Within ML-r²SCAN+rVV10 with HSE06 band edges, Cmcm CaSO4(010) on P63/mmc WSe2(0001) is found to have a valence offset (film less substrate) of -3.50 eV.

the (110) ordered Hf0.5Zr0.5C surface (P4/mmm, no. 123) was studied in an ML model of the study of adsorption in HSE06 (starting from r²SCAN's structures), where its adsorption energy of H by HSE06 equals -0.66 eV.

chromium(100) (Im-3m) on top of Ba5Ta4O15(0001) (P-3m1) was studied in ML-r²SCAN+rVV10 with HSE06 band edges (remark: this method failed a lab check), where its electron barrier equals 0.39 eV.

Within ML-r²SCAN+rVV10, the (010) BaZnTi2O6 surface (Amm2, no. 38) is found to have an ionization potential of 5.99 eV.

Cs on Na's site in Cs2NaErCl6 (Fm-3m) was studied in ML-r²SCAN+rVV10 with HSE06 band edges (remark: further charges may be stable; 4f levels left out), where its transition level above valence band (+1/0) equals 1.31 eV.

Within an ML model of a dielectric-dependent hybrid with spin–orbit coupling, the Ba0.5Sr0.5Sn0.5Ti0.5O3/potassium tantalate interface, coherently strained to (001)-oriented SrSnO3 (remark: this method failed a lab check) is found to have an electron barrier from the first layer into the second of -1.14 eV.

Within ML-DFT-PBEsol, ScTi3Si8 (Im-3m, no. 229) is found to have a shear modulus of 100 GPa.

Within ML-HSE06 with spin–orbit coupling, the In0.1875Ga0.8125As0.8125P0.1875/GaAsSb (37.5% Sb) interface, coherently strained to (001)-oriented In0.125Al0.875As (remark: this method failed a lab check) is found to have an electron barrier from the first layer into the second of 0.18 eV.

Within ML-DFT (r2SCAN), amorphous Zr71Hf19Y10 oxynitride with 50% N (remark: a learned potential made the glass) is found to have a static dielectric constant of 27.8.

amorphous Ga19Ge11Se60Te10 was studied in ML-r²SCAN+rVV10 (remark: a learned potential made the glass), where its formation energy equals -0.31 eV/atom.

Within ML-DFT (r2SCAN), AcSiRuO6 (P-31c, no. 163) is found to have a mean electron effective mass of 4.6 electron masses.

the largely disordered MoTa/a-HfO2 interface, with 4.5 interfacial O atoms per nm² was studied in ML-DFT (r2SCAN) (remark: a learned potential made the glass), where its unrelaxed work of separation equals 3.04 J/m².

Within ML-r²SCAN with HSE06 band edges, Ga on Li's site in LiGaSi2O6 (C2/c) (remark: further charges may be stable) is found to have a transition level above valence band (+1/0) of 4.47 eV.

amorphous Si52Sr44La4 oxide was studied in ML-DFT (r2SCAN) (remark: a learned potential made the glass), where its predicted gap with tail states equals 4.30 eV.

Rb2Na2GeO4 (C2/m, no. 12) was studied in ML-DFT (r2SCAN), where its predicted band gap equals 3.40 eV.

potassium bromide (100) (Fm-3m) covered by magnesium oxide (100) (Fm-3m) was studied in ML-r²SCAN+rVV10 with HSE06 band edges, where its valence offset (film less substrate) equals 0.59 eV.

Within ML-DFT (r2SCAN), C11N22F21 (P3m1, no. 156) is found to have a mean electron effective mass of 21.8 electron masses.

ML gallium telluride in contact with cobalt(0001) was studied in ML-r²SCAN+rVV10 with HSE06 band edges (remark: this method failed a lab check), where its electron barrier equals 0.57 eV.

Within ML-r²SCAN+rVV10, glassy Al22.6Si13.4Zr1.1O62.9 (remark: a learned potential made the glass) is found to have a density of 2.87 g/cm³.

the (11-20) barium sulphide surface (P6_3mc, no. 186) was studied in ML-r²SCAN+rVV10, where its ionization potential equals 4.31 eV.

an amorphous SiO2/HfO2 stack with an oxide layer whose cations are 75% titanium and 25% niobium was studied in ML-DFT (r2SCAN) (remark: a learned potential made the glass; this method failed a lab check; the HfO2 is largely crystalline), where its threshold shift equals -0.121 V.

The (011) surface of Ca2Si2Se6 (P21/c) was studied in ML-DFT (r2SCAN), where its ionization potential equals 5.71 eV.

monoclinic thallium monosulfide (C2/c, no. 15) (carriers: holes) was studied in ML-HSE06 with spin-orbit coupling where it matters, averaged at 300 K, over all directions, where its mean hole mass in HSE06 equals 0.53 mₑ.

Within ML-r²SCAN+rVV10, the Nb2CS2 homobilayer (remark: this method failed a lab check) is found to have a work of separation of 0.384 J/m².